These calculated values have been blurred a little, so none is exact

Calculations on a defect pair of a substitutional P impurity at the Si site and a missing Si atom (P_Si–v_Si) in alpha-quartz O2Si in P3221 with approximate HSE06 (remark: P_Si–v_Si(+1) may not be converged) yield a transition level above valence band (+1/0) of 2.39 eV.
With approximate r²SCAN, we obtain for F migration by the vacancy mechanism in Sc2O3 in Ia-3 (bixbyite, on O's site, paired with a vacancy of O, charge +1) (remark: At the highest saddle the closed shell isn't the lowest electronic state) a migration barrier (in all three dimensions) of 2.55 eV.
Calculations on Cu hopping between interstitial positions in monoclinic HfO2 in P21/c (2+ charge state, unpaired electrons: 1) with approximate r²SCAN yield a migration barrier (in all three dimensions) of 3.52 eV.
Calculations on Si on Ge's site next to a vacancy of Ge in diamond-cubic Ge in Fd-3m with approximate HSE06 yield a binding energy (positive if they attract) (Fermi level at the valence band's top) of -0.52 eV.
Calculations on a defect pair of a substitutional C impurity at the As site and a missing Ga atom (C_As–v_Ga) in AsGa with approximate HSE06 (remark: C_As–v_Ga(0) can rearrange into a lower defect; the host may rearrange around C_As–v_Ga(0); C_As–v_Ga can rearrange into a lower defect) yield a transition level above valence band (0/-1) of 0.57 eV.
With approximate r²SCAN, we obtain for the Nb–vacancy pair moving on the W sublattice in W a migration barrier (in all three dimensions) of 2 eV.
With approximate HSE06, we obtain for a defect pair of a substitutional Al impurity at the Y site and a substitutional F impurity at the O site (Al_Y–F_O) in cubic O3Y2 in Ia-3 a binding energy (positive if they attract) (Al_Y(+1) + F_O(+1) → Al_Y–F_O(+2)) of 0.03 eV.
Calculations on a defect pair of a substitutional C impurity at the O site and the Ga self-interstitial (C_O–Ga_i) in beta-Ga2O3 with approximate HSE06 (remark: C_O–Ga_i(+7) may not be converged) yield a binding energy (positive if they attract) (C_O(+4) + Ga_i(+3) → C_O–Ga_i(+7)) of -2.83 eV.
With approximate HSE06, we obtain for Al on C's site next to Mg on C's site in C in Fd-3m a binding energy (positive if they attract) (between neutral defects) of 4.2 eV.
Calculations on Ta migration by the interstitial mechanism in HfSiO4 in I41/amd (zircon-type, charge +5) with approximate r²SCAN yield a migration barrier (along [0 0 1]) of 0.94 eV.
With approximate HSE06, we obtain for C on Ga's site next to F on N's site in wurtzite GaN in P63mc a transition level above valence band (+3/+2) of 2.38 eV.
With approximate HSE06, we obtain for a defect pair of a substitutional C impurity at the B site and a missing N atom (C_B–v_N) in BN in F-43m (remark: C_B–v_N(-2) can rearrange into a lower defect; the host may rearrange around C_B–v_N(-2); C_B–v_N can rearrange into a lower defect) a transition level above valence band (0/-2) of 4.91 eV.
Calculations on Be on In's site in bixbyite In2O3 in Ia-3 with approximate HSE06 yield a transition level above valence band (0/-1) of 0.86 eV.
Calculations on a defect pair of a substitutional C impurity at the Al site and a substitutional Ge impurity at the Al site (C_Al–Ge_Al) in sapphire (Al2O3) with approximate HSE06 yield a binding energy (positive if they attract) (C_Al(-1) + Ge_Al(+1) → C_Al–Ge_Al(0)) of 0.7 eV.
Calculations on a defect pair of a substitutional C impurity at the N site and a substitutional P impurity at the Si site (C_N–P_Si) in sinoite (N2OSi2) with approximate HSE06 yield a transition level above valence band (0/-2) of 5.61 eV.
Calculations on a defect pair of a substitutional Cu impurity at the Zn site and a substitutional Na impurity at the Zn site (Cu_Zn–Na_Zn) in OZn with approximate HSE06 (remark: a level of Na_Zn may be missing) yield a binding energy (positive if they attract) (Cu_Zn(+1) + Na_Zn(-1) → Cu_Zn–Na_Zn(0)) of 0.82 eV.
With approximate HSE06, we obtain for a defect pair of a substitutional In impurity and a substitutional Te impurity (In_Si–Te_Si) in Si a binding energy (positive if they attract) (In_Si(-1) + Te_Si(+2) → In_Si–Te_Si(+1)) of 1.37 eV.
With approximate HSE06, we obtain for O on N's site next to interstitial O in beta-Si3N4 in P63/m (remark: the host may rearrange around O_N(0)) a binding energy (positive if they attract) (between neutral defects) of 4.25 eV.
With approximate HSE06, we obtain for Hf on Zr's site next to Nb on Zr's site in monoclinic ZrO2 in P21/c a binding energy (positive if they attract) (Hf_Zr(0) + Nb_Zr(0) → Hf_Zr–Nb_Zr(0)) of -0.05 eV.
Calculations on Br hopping between interstitial positions in zinc blende AsB in F-43m (1+ charge state) with approximate HSE06 yield a migration barrier (in all three dimensions) of 1.09 eV.
With approximate HSE06, we obtain for a defect pair of a substitutional Hf impurity at the La site and H at an interstitial site (Hf_La–H_i) in A-La2O3 (remark: a level of Hf_La–H_i(-1) may be missing; a level of Hf_La–H_i(-2) may be missing) a transition level above valence band (-1/-2) of 5.35 eV.
With approximate r²SCAN, we obtain for In hopping between interstitial positions in 4H-CSi in P63mc (1+ charge state) a migration barrier (within the (0 0 1) plane) of 3.39 eV.
With approximate HSE06, we obtain for a defect pair of a substitutional Sc impurity at the Hf site and a substitutional Y impurity at the Zr site (Sc_Hf–Y_Zr) in ordered Hf0.5Zr0.5O2 in Pc (an ordered alloy) (remark: the host may rearrange around Sc_Hf–Y_Zr(+1)) a transition level above valence band (+1/0) of 0.94 eV.
Calculations on a defect pair of the F self-interstitial and the F self-interstitial (F_i–F_i) in fluorite CaF2 with approximate HSE06 yield a transition level above valence band (0/-1) of 2.59 eV.